Surrogate-model predictions for real and hypothetical materials

Calculations on the GaP1−xSbx (x = 0.875)–GaAs heterointerface (substrate: InP(001)) with ML-HSE06 + SOC (remark: this method failed a lab check) yield an electron barrier from GaP0.125Sb0.875 into GaAs of -0.59 eV. With ML-r2SCAN with HSE06 band edges, we obtain for a copper atom occupying a boron lattice site in monoclinic B4Ba2O11Sc2 (C2/c) (in the growth that favours it most) (remark: further charges may be stable) a midgap formation energy of 1.28 eV. Calculations on a-Se0.61Ga0.16Ge0.13Si0.1 with ML-r2SCAN+D3 (remark: a learned potential made the glass) yield an E_form of -0.40 eV atom⁻¹. Calculations on the Ni3Si/GaP(110) metal-semiconductor junction with ML-r2SCAN yield an interface energy of 1.09 J m-2. With ML-r2SCAN, we obtain for BiMnSbO6 (#33) (temperature: 300) an isotope-pure κph at T = 300 K, averaged over directions (BTE, r2SCAN) of 4.3 W m-1 K-1. Calculations on Ga3Ir (#187) with ML-r2SCAN yield a Drude plasma energy ħΩ_p of 5.92 eV. Calculations on a-Si0.7Pb0.22Ti0.08O1.78 with ML-r2SCAN (remark: a learned potential made the glass) yield a total dielectric constant (electronic + ionic) of 7.32. Calculations on Y3Cu2Sn4 (#12) with ML-LDA yield a heat of formation of -0.61 eV atom⁻¹. Calculations on the (021) Ba2Be8Te10S surface (#72) with ML-r2SCAN+rVV10 yield an E_surf of 0.48 J m-2. Calculations on IrTaO5 (Cc) with ML-r2SCAN yield a Drude plasma energy ħΩ_p of 0.93 eV. Calculations on NiTa4S8 (#186) with ML-r2SCAN yield an incompressibility of 85 GPa. Calculations on KMg2In24Sn7Hg3 (P4/nmm) with ML-r2SCAN yield a bulk resistivity at room temperature of 47 μΩ-cm. Calculations on a neutral O vacancy in Ba2Nb3O9 (P-3m1) (O-rich) with ML-PBEsol yield a formation enthalpy of 6.06 eV. With ML-r2SCAN, we obtain for the (131) C9H9ClO surface (#43) an E_surf of 0.08 J m-2. Calculations on CaHf2O5 (C2/m) with ML-r2SCAN yield a shear elastic modulus of 56 GPa. Calculations on the YxBi1−xScO3 (x = 0.5)–BaTiO3 heterointerface (substrate: PbZrO3(001)) with an ML model of a dielectric-dependent hybrid + SOC (remark: this method failed a lab check) yield an electron barrier from Y0.5Bi0.5ScO3 into BaTiO3 of -1.47 eV. With ML-r2SCAN, we obtain for the (0001) Zr3N surface (#160) a CH3 adsorption energy (r2SCAN) of -0.64 eV. Calculations on Ca4YMn2GaN6 (P4/mmm) with ML-r2SCAN yield an estimated E_gap of 0.00 eV. Calculations on Sc2Rh4Cu2C (#139) with ML-r2SCAN yield an incompressibility of 190 GPa. With ML-r2SCAN+rVV10 with HSE06 band edges, we obtain for Ta(110)/BaF2(111) a φBn of 2.36 eV. With ML-r2SCAN+rVV10 with HSE06 band edges, we obtain for hexagonal AgCoO2(0001) covered by orthorhombic Ag2BaSnS4(001) a hole barrier from Ag2BaSnS4 into AgCoO2 of 0.63 eV. Calculations on Sr6Hf3Sc2Tc4Pd9W12 (#139) with ML-r2SCAN yield an estimated E_gap of 0.00 eV. With ML-r2SCAN, we obtain for AgBe4SbO7 (P63mc) a shear elastic modulus of 118 GPa. Calculations on a Vac_In center in InP (indium(III) phosphide) (#186) (in the growth regime where the defect forms most readily) with ML-r2SCAN with HSE06 band edges (remark: further charges may be stable) yield a midgap formation energy of 2.78 eV.